# Machine-learning estimates for possibly hypothetical materials (not calculations)

1. MgZnO2 (Pmc21), Al on Mg's site: ML-HSE06 hybrid DFT (remark: further charges may be stable) (+1/0) level relative to the valence band maximum 3.8 eV
2. RaAg2GeSe4 (I-42m), Sr on Ag's site: ML-DD-RSH-CAM (remark: further charges may be stable) (+1/0) level relative to the valence band maximum 1.3 eV
3. In2AgAsSe2 (I-4m2), Se_As center: ML-r²SCAN+rVV10 with HSE06 band edges (remark: further charges may be stable) (+1/0) level relative to the valence band maximum 0.5 eV
4. CdHgMg2S4 (I-42m), Pt_Mg center: ML-r²SCAN with HSE06 band edges (remark: further charges may be stable) (+1/0) level relative to the valence band maximum 1.0 eV
5. Sc2O3 (Pbcn), F on O's site: ML-DD-RSH-CAM (remark: further charges may be stable) (+1/0) level relative to the valence band maximum 6.2 eV
6. Ga4BaO7 (Pmn2_1), K_Ba center: ML-DD-RSH-CAM (remark: further charges may be stable) (+1/0) level relative to the valence band maximum 1.0 eV
7. BaSrGe (P4/nmm), As on Ge's site: ML-r2SCAN meta-GGA (remark: further charges may be stable) (+1/0) level relative to the valence band maximum 0.5 eV
8. Ba3Nb2O18P4 (P-1), V_O center: ML-r²SCAN with HSE06 band edges (remark: further charges may be stable) (+1/0) level relative to the valence band maximum 3.8 eV
9. Cu4SrO3 (Cm), Sr_Cu center: ML-HSE06 hybrid DFT (remark: further charges may be stable) (+1/0) level relative to the valence band maximum 1.9 eV
10. Al3InP4 (P-43m), Si_Al center: ML-HSE06 hybrid DFT (remark: further charges may be stable) (+1/0) level relative to the valence band maximum 2.4 eV
11. C12H18 (R-3), C_i center: ML-r2SCAN meta-GGA (remark: further charges may be stable) (+1/0) level relative to the valence band maximum 1.6 eV
12. Nb2O5 (Pmmn), Al on O's site: ML-DD-RSH-CAM (remark: further charges may be stable) (+1/0) level relative to the valence band maximum 4.2 eV
13. LiBeN (P21/c), V on Li's site: ML-r²SCAN with HSE06 band edges (remark: further charges may be stable) (+1/0) level relative to the valence band maximum 3.0 eV
14. TlMnYSe2S (Cmcm), Tl_i center: ML-HSE06 hybrid DFT (remark: further charges may be stable) (+1/0) level relative to the valence band maximum 2.1 eV
15. Al5C3N (P6_3mc), S_N center: ML-HSE06 hybrid DFT (remark: further charges may be stable) (+1/0) level relative to the valence band maximum 1.6 eV
16. Be2Ge2AsP3 (C2), Sb_Ge center: ML-r²SCAN with HSE06 band edges (remark: further charges may be stable) (+1/0) level relative to the valence band maximum 1.4 eV